Estimates, from a fitted model

Columns: ML-estimated Debye temperature [kelvin]; ML-estimated shear modulus [gigapascals]
BCo$_4$Sm = 392 67
NdNi2O2 = 355 54
W5SiP2 = 365 124
V0.7Nb0.3C0.87 = 820 189
LuPd$_2$ = 244 50
ClO$_4$Yb$_3$ = 318 47.9
Rb$_5$BiO$_5$ = 188 12.9
Eu$_2$MgPd$_2$ = 189 21.9
B$_3$PdSe$_8$V = 195 13.5
Cs$_6$Nb$_2$In$_6$Hg$_3$Se$_{20}$ = 139 10.8
Er3Ir2As3 = 253 51
LaP$_{12}$Os$_{3.3}$I$_{0.7}$ = 476 94
VGeRh$_2$ = 340 77
SrP$_6$ = 293 20.1
Mg3As = 381 29.2
Be$_2$ZrO$_4$ = 762 107
Ba3Ge4P6 = 294 29.4
Ni$_7$Pt = 409 84
SrCo$_2$Si$_9$ [#15] = 552 77
NdSi3Pt = 366 67
LaCo$_4$As$_{12}$ = 405 85
Sr$_{0.02}$Ca$_{1.98}$O$_3$ [#194] = 539 52
EuBi$_2$ = 140 18.8
PbI$_4$ (lead tetraiodide) = 96.7 5.6